compound  space group  system  functional  remark  charge-state transition level (0/−1) referenced to the VBM [eV]
BeZn3Te4  I-42m  arsenic incorporated on the tellurium sublattice  ML-r2SCAN+rVV10 with HSE06 band edges  further charges may be stable  0.2
maricite-type VMgAgO4  -  lithium incorporated on the magnesium sublattice  ML-r2SCAN with HSE06 band edges  further charges may be stable  0.8
SiSeS  P21/c  F on Se's site  ML-DD-RSH-CAM  further charges may be stable  2.8
Y2O3  Ia-3  iron incorporated on the yttrium sublattice  ML-r2SCAN with HSE06 band edges  further charges may be stable  3.5
Ca2TeS  Cm  lithium incorporated on the calcium sublattice  ML-HSE06 hybrid DFT  further charges may be stable  0.4
Tb2Ge2O5S2  I4/mmm  antisite terbium on the germanium sublattice  ML-HSE06 hybrid DFT  further charges may be stable; 4f levels left out  0.2
BaSe3  P-42_1m  fluorine incorporated on the selenium sublattice  ML-DD-RSH-CAM  further charges may be stable  0.8
GaIn3O6  Ia-3  manganese incorporated on the gallium sublattice  ML-HSE06 hybrid DFT  further charges may be stable  2.4
In2Ba4Te2Se5  P4/mbm  boron incorporated on the indium sublattice  ML-r2SCAN+rVV10 with HSE06 band edges  further charges may be stable  2.3
Cd2GeSiAs4  I-4  C on As's site  ML-r2SCAN+rVV10 with HSE06 band edges  further charges may be stable  0.0
NaInGe2O6  C2/c  Fe on In's site  ML-HSE06 hybrid DFT  further charges may be stable  3.5
Li2O  Pnma  carbon incorporated on the oxygen sublattice  ML-r2SCAN with HSE06 band edges  further charges may be stable  3.7
InZn3CuPo5  P1  missing zinc atom  ML-HSE06 hybrid DFT  further charges may be stable  0.0
Ga2BaSi2O8  C2/c  potassium incorporated on the barium sublattice  ML-r2SCAN with HSE06 band edges  further charges may be stable  1.6
TaMg2LaO6  P2_1  nitrogen incorporated on the oxygen sublattice  ML-r2SCAN with HSE06 band edges  further charges may be stable  2.0
Mg5Si3Ge2Sb10  Cmcm  antisite silicon on the antimony sublattice  ML-r2SCAN+rVV10 with HSE06 band edges  further charges may be stable  0.1